Surrogate-model predictions

molybdenum(110) deposited on TaN-terminated tantalum nitride (11−21) (ε-TaN type)
functional: surrogate r2SCAN+rVV10
remark: this method has passed no lab check, and failed one on pairs that react
work of separation: 3.6 J/m²

P63/mcm Ta5N6(0001) on Pm-3m ZrRu(110)
functional: surrogate r2SCAN+rVV10
work of separation: 3.3 J/m²

tantalum(110) deposited on CrB-structured vanadium monoboride (111)
functional: surrogate r2SCAN+rVV10
remark: this method has passed no lab check, and failed one on pairs that react
work of separation: 5.1 J/m²

lead(100)/copper tantalum selenide (100) interface
functional: surrogate r2SCAN+rVV10
remark: this method failed a lab check: work of separation
work of separation: 0.7 J/m²

Cmcm ScSi(010) on Pm-3m YZn(110)
functional: surrogate r2SCAN+rVV10
work of separation: 2.1 J/m²

Sc3InN(100)/PdHg(101) interface
functional: surrogate r2SCAN+rVV10
work of separation: 2.5 J/m²

rhodium(111)/LaPd3(111) interface
functional: surrogate r2SCAN+rVV10
work of separation: 3.4 J/m²

indium bismuthide (001)/ferroelectric orthorhombic zirconia(110) interface
functional: surrogate r2SCAN+rVV10
remark: this method failed a lab check: work of separation
work of separation: 0.4 J/m²

Cu6Sn5(110)/osmium(10-11) interface
functional: surrogate r2SCAN+rVV10
work of separation: 4 J/m²

Mo3Te4(10-11)/dititanium nitride (110) interface
functional: surrogate r2SCAN+rVV10
work of separation: 2.5 J/m²

NbIr3(100)/RuGa2(111) interface
functional: surrogate r2SCAN+rVV10
remark: this method failed a lab check: work of separation
work of separation: 4 J/m²

CaTi2O4(010)/terbium vanadate (110) interface
functional: surrogate r2SCAN+rVV10
remark: this method failed a lab check: work of separation
work of separation: 1.8 J/m²

palladium ditelluride (0001)/Ni3Sn4(001) interface
functional: surrogate r2SCAN+rVV10
work of separation: 1.2 J/m²

samarium(0001)/silver gallium telluride (110) interface
functional: surrogate r2SCAN+rVV10
remark: this method failed a lab check: work of separation
work of separation: 1.8 J/m²

Zr5Te6(10-11)/sodium(110) interface
functional: surrogate r2SCAN+rVV10
work of separation: 0.8 J/m²

Pm-3m PaIr3(110) on I4/mmm Th2N2Te(103)
functional: surrogate r2SCAN+rVV10
remark: this method failed a lab check: work of separation
work of separation: 2.5 J/m²

cubic tantalum nitride (100)/tetragonal zirconia(001) interface
functional: surrogate r2SCAN+rVV10
remark: this method failed a lab check: work of separation
work of separation: 2.2 J/m²

Pd3Sn(100)/titanium disulfide (0001) interface
functional: surrogate r2SCAN+rVV10
remark: this method failed a lab check: work of separation
work of separation: 1.7 J/m²

hafnium dodecaboride (111)/Ta5N6(0001) interface
functional: surrogate r2SCAN+rVV10
work of separation: 4.2 J/m²

Fm-3m Ir(111) on P-6m2 WC(10-11)
functional: surrogate r2SCAN+rVV10
work of separation: 5.1 J/m²

tantalum nitride (10-11) [P-62m]/Ir2Si(010) interface
functional: surrogate r2SCAN+rVV10
work of separation: 3.6 J/m²

magnesium diboride (0001)/YCu5(10-10) interface
functional: surrogate r2SCAN+rVV10
work of separation: 4 J/m²

Zr3AlN(021)/titanium disilicide (010) [Cmcm] interface
functional: surrogate r2SCAN+rVV10
work of separation: 3.8 J/m²

silver(100)/barium ditelluride (101) interface
functional: surrogate r2SCAN+rVV10
remark: this method failed a lab check: work of separation
work of separation: 1.2 J/m²